Surrogate-model predictions

Formula	Space group	System	Theory	Remark	Result
TiO2	I41/amd	interstitial ruthenium diffusion, anatase, charge +1	ML-estimated r2SCAN	-	hopping barrier for long-range diffusion 1.36 eV
α-quartz SiO2	-	Al on Si's site next to interstitial Cr	ML-HSE06	-	charge-conserving binding energy for Al_Si(-1) + Cr_i(0) → Al_Si–Cr_i(-1) 0.33 eV
4H-SiC	-	substitutional Sc on the Si site next to Al at a site normally held by C	ML-predicted HSE06	-	defect-pair binding energy for Al_C(+2) + Sc_Si(0) + 2 h⁺ → Al_C–Sc_Si(+4) 1.9 eV
MgO	-	Cd_int [0], rock-salt	ML-estimated r2SCAN	-	energy barrier for diffusion (excluding formation) 0.78 eV
rhombohedral LaAlO3	-	Ge(i) [+4]	surrogate r2SCAN	-	energy barrier for diffusion (excluding formation) 1.86 eV
germanium	-	Sn_Ge substitutional defect with substitutional Zn on the Ge site as its nearest neighbour	ML-estimated HSE06	-	complex binding energy, Sn_Ge(0) + Zn_Ge(-2) → Sn_Ge–Zn_Ge(-2) -0.08 eV
θ-Al2O3	-	zinc substituting for aluminum next to a K_i interstitial	ML-HSE06	-	binding energy (Fermi level at the valence band's top) -0.13 eV
HfZrO4	Pc	Fe_Hf-Sr_Hf complex, an ordered alloy	ML-HSE06	shallow levels aren't counted	+2/+1 ionization level above the VBM 0.45 eV
β-Si3N4	-	S at a N site paired with a missing Si atom	surrogate HSE06	-	reaction energy gain for S_N(+1) + v_Si(-2) → S_N–v_Si(-1) 4.24 eV
bulk 2H-WS2	-	complex of lanthanum substituting for tungsten and oxygen at a sulfur site	ML-predicted HSE06	-	energy lowering upon pairing, La_W(-2) + O_S(0) → La_W–O_S(-2) 0.83 eV
zinc-blende ZnS	-	nearest-neighbour configuration of the Li-on-Zn substitution and C occupying one S site	estimated HSE06	-	binding energy (positive if they attract) (between neutral defects) 1.25 eV
diamond cubic Si	Fd-3m	Fe atom at an interstitial site next to a N_i interstitial	surrogate HSE06	shallow levels aren't counted	E_C − ε(+1/0) 0.59 eV
ZnTe	F-43m	interstitial Ru with charge +1, zinc-blende	estimated r2SCAN	-	long-range migration barrier 0.65 eV
InGaZnO4	P2/m	first-neighbour pair formed by the H_i defect and a single Sb atom replacing In, an ordered alloy	ML-HSE06	-	binding energy (positive if they attract) (Fermi level at mid-gap) -0.67 eV
zinc-blende GaAs	F-43m	substitutional Si on the Ga sublattice next to Ta in place of one Ga atom	ML-predicted HSE06	shallow levels aren't counted	position of the +2/+1 level above the VBM 0.62 eV
monoclinic ZrO2	-	nearest-neighbour configuration of one Ta atom in place of a host Zr atom and the Be_i defect	ML-estimated HSE06	-	energy lowering upon pairing, Ta_Zr(0) + Be_i(0) → Ta_Zr–Be_i(0) 0.3 eV
Nb	Im-3m	gold migration by the vacancy mechanism, bcc, on Nb's site, paired with a vacancy of Nb	ML-estimated r2SCAN	-	long-range migration barrier 1.23 eV
wurtzite GaN	-	nearest-neighbour configuration of substitutional Ti on the Ga site and substitutional Si on the Ga site	ML-predicted HSE06	-	defect-pair binding energy for Si_Ga(+1) + Ti_Ga(+1) → Si_Ga–Ti_Ga(+2) -0.43 eV
AlN	P63mc	manganese migration by the interstitial mechanism, wurtzite, charge +2	ML-r2SCAN	-	migration barrier 2.12 eV
GeO2	P42/mnm	C on interstitial sites in charge state -2, rutile	estimated r2SCAN	-	hopping barrier for long-range diffusion 1.76 eV
CaF2	-	In(i)^+3, fluorite-type	surrogate HSE06	-	energy barrier for diffusion (excluding formation) 2.22 eV
hexagonal BN	-	sodium on the boron site paired with zirconium replacing a boron atom	estimated HSE06	-	binding energy (positive if they attract) (Fermi level at the conduction band's bottom) 0.11 eV
wurtzite BeO	-	nearest-neighbor pair of interstitial Cr and Sc at a Be site	surrogate HSE06	-	energy released by the reaction Sc_Be(0) + Cr_i(0) → Sc_Be–Cr_i(0) 2.08 eV
monoclinic HfO2	P21/c	Li_i interstitial beside Re in place of one Hf atom	ML-HSE06	-	energy gain upon Re_Hf(+3) + Li_i(+1) → Re_Hf–Li_i(+4) -0.37 eV
zinc-blende GaP	F-43m	Mg atom occupying a Ga site next to Mn on the Ga site	ML-predicted HSE06	-	neutral-state association energy 0.21 eV
TiN	-	Ta_N–V_N complex, rock-salt	ML-predicted r2SCAN	-	migration barrier 3.82 eV
cubic diamond (C)	-	single P atom replacing C adjacent to an interstitial H atom	ML-predicted HSE06	-	binding energy when E_F lies at mid-gap 0.21 eV
zinc-blende ZnSe	-	+1 state of interstitial F	ML-predicted HSE06	-	rate-limiting migration barrier 1.41 eV
zircon, ZrSiO4	-	Be on Zr's site next to Li on Zr's site	ML-HSE06	shallow levels aren't counted	charge transition level (-1/-2) below the conduction band minimum 4.89 eV
zinc-blende AlAs	-	C_As-Hf_Al complex	ML-HSE06	-	charge-neutral pair binding energy 2.56 eV
hexagonal La2O3	-	Mo replacing a La atom paired with a F atom at an interstitial site	ML-estimated HSE06	-	E_B (neutral) 3.28 eV
SnO2	P42/mnm	Co on interstitial sites [0], rutile	ML-estimated r2SCAN	-	migration barrier 0.31 eV